tetragonal ordered RbHg0.5Cd0.5Cl3 [I4/mmm] | ML-r²SCAN+rVV10 | m_e*: 0.37 m_e
a-Al2O3–GaTa interface, interfacial oxygen 7 nm⁻² | ML-r²SCAN (remark: a learned potential made the glass) | ideal work of separation with unrelaxed surfaces: 2.20 J/m^2